ML estimates for materials that may not exist (not calculations).

Within ML-r2SCAN meta-GGA, Y₂Se₂Ga (#71) is found to have a ratio of absorption cross-section to particle volume for a small sphere suspended in water at wavelengths of 400 to 700 nm of 18.9 μm²/μm³.
Ca₂MgYb₆ (#164) was studied in ML-r2SCAN meta-GGA, where its ratio of absorption cross-section to particle volume for a small sphere suspended in water at wavelengths of 400 to 700 nm equals 35.5 μm²/μm³.
Nb₅Au₂C₃ (#166) was studied in ML-r2SCAN meta-GGA, where its ratio of absorption cross-section to particle volume for a small sphere suspended in water at wavelengths of 400 to 700 nm equals 14.1 μm²/μm³.
Within ML-r2SCAN meta-GGA, NiCu₁₁Al₈ (#166) is found to have a ratio of absorption cross-section to particle volume for a small sphere suspended in water at wavelengths of 400 to 700 nm of 12.7 μm²/μm³.
Within ML-r2SCAN meta-GGA, HfCuIn₂ (#123) is found to have a ratio of absorption cross-section to particle volume for a small sphere suspended in water at wavelengths of 400 to 700 nm of 11.4 μm²/μm³.
Y₃InAs₄Pd₇Rh₃ (#194) was studied in ML-r2SCAN meta-GGA, where its ratio of absorption cross-section to particle volume for a small sphere suspended in water at wavelengths of 400 to 700 nm equals 17.5 μm²/μm³.
Within ML-r2SCAN meta-GGA, Zr3TiRu4 (R-3m) is found to have a ratio of absorption cross-section to particle volume for a small sphere suspended in water at wavelengths of 400 to 700 nm of 8.70 μm²/μm³.
ScRhZn (#63) was studied in ML-r2SCAN meta-GGA, where its ratio of absorption cross-section to particle volume for a small sphere suspended in water at wavelengths of 400 to 700 nm equals 17.5 μm²/μm³.
Mg₄TiZn₂CoPt₃ (#129) was studied in ML-r2SCAN meta-GGA, where its ratio of absorption cross-section to particle volume for a small sphere suspended in water at wavelengths of 400 to 700 nm equals 15.9 μm²/μm³.
Within ML-r2SCAN meta-GGA, Co2Ir3Sn2 (P63/mmc) is found to have a ratio of absorption cross-section to particle volume for a small sphere suspended in water at wavelengths of 400 to 700 nm of 14.5 μm²/μm³.
Within ML-r2SCAN meta-GGA, Mg₂Ir₃PtSn₄ (#115) is found to have a ratio of absorption cross-section to particle volume for a small sphere suspended in water at wavelengths of 400 to 700 nm of 19.3 μm²/μm³.
GeSc₃Zr₂N₆ (#12) was studied in ML-r2SCAN meta-GGA, where its ratio of absorption cross-section to particle volume for a small sphere suspended in water at wavelengths of 400 to 700 nm equals 12.8 μm²/μm³.
Within ML-r2SCAN meta-GGA, LaScCu₂ (#38) is found to have a ratio of absorption cross-section to particle volume for a small sphere suspended in water at wavelengths of 400 to 700 nm of 24.1 μm²/μm³.
Ag₂Au₃Ni (#15) was studied in ML-r2SCAN meta-GGA, where its ratio of absorption cross-section to particle volume for a small sphere suspended in water at wavelengths of 400 to 700 nm equals 22.7 μm²/μm³.
Hf₂TiN₂ (#160) was studied in ML-r2SCAN meta-GGA, where its ratio of absorption cross-section to particle volume for a small sphere suspended in water at wavelengths of 400 to 700 nm equals 18.9 μm²/μm³.
SrPd₃B (#221) was studied in ML-r2SCAN meta-GGA, where its ratio of absorption cross-section to particle volume for a small sphere suspended in water at wavelengths of 400 to 700 nm equals 19.1 μm²/μm³.